Estimates for ideal, clean interfaces

Calculations on a CoSi(111)/ZrIr₃(111) junction with ML-predicted r2SCAN+rVV10 yield an interface separation energy of 4.26 J m-2. With ML-predicted r2SCAN+rVV10, we obtain for a RuAl(111)/CuSbS₂(001) junction (remark: this method failed a lab check: work of separation) an interface separation energy of 3.16 J m-2. Calculations on an Au(001) coating on SrMoO₄(112) with ML-predicted r2SCAN+rVV10 (remark: this method failed a lab check: a work of adhesion's change between two substrates) yield a work of interfacial separation per unit area of 0.62 J m-2. Calculations on R-3m RbLaO2(10-14) on I-4 Cu2ZnSnS4(100) with ML-predicted r2SCAN+rVV10 yield an interface separation energy of 0.68 J m-2. With ML-predicted r2SCAN+rVV10, we obtain for an Ir(111) coating on TiSi(110) (remark: this method has passed no lab check, and failed one on pairs that react) a work of interfacial separation per unit area of 4.27 J m-2. With ML-predicted r2SCAN+rVV10, we obtain for Fm-3m Th(110) on P-3m1 Ge2Sb2Te5(0001) (remark: this method failed a lab check: work of separation) an interface separation energy of 2.67 J m-2. Calculations on a Zr₃AlN(021)/Ca(111) junction with ML-predicted r2SCAN+rVV10 yield an interface separation energy of 1.98 J m-2. Calculations on a Pd₃Te₂(010)/NbAu₂(101̄0) junction with ML-predicted r2SCAN+rVV10 yield an interface separation energy of 3.41 J m-2. Calculations on Au(111) on Mg-ended MgB2(0001) (aluminium diboride structure) with ML-predicted r2SCAN+rVV10 (remark: this method has passed no lab check, and failed one on pairs that react) yield a work of interfacial separation per unit area of 3.03 J m-2. With ML-predicted r2SCAN+rVV10, we obtain for a V(110)/PdTe(101̄1) junction an interface separation energy of 3.28 J m-2. Calculations on a PtO₂(010)/KO(111) junction with ML-predicted r2SCAN+rVV10 yield an interface separation energy of 1.02 J m-2. Calculations on a TiAl(101) coating on TaN-terminated ε-TaN-type TaN(0001) with ML-predicted r2SCAN+rVV10 (remark: this method has passed no lab check, and failed one on pairs that react) yield a work of interfacial separation per unit area of 3.44 J m-2. Calculations on a Pd(111) coating on YAlO₃(001) with ML-predicted r2SCAN+rVV10 (remark: this method failed a lab check: a work of adhesion's change between two substrates) yield a work of interfacial separation per unit area of 1.5 J m-2. Calculations on a Co₂FeAl(111)/cubic CdS(111)A junction with ML-predicted r2SCAN+rVV10 (remark: this method failed a lab check: work of separation) yield an interface separation energy of 1.99 J m-2. Calculations on a Co₂Si(001)/WP₂(010) junction with ML-predicted r2SCAN+rVV10 yield an interface separation energy of 3.27 J m-2. Calculations on Fm-3m Ni(111) on C2/m Ni3Sn4(100) with ML-predicted r2SCAN+rVV10 yield an interface separation energy of 3.04 J m-2.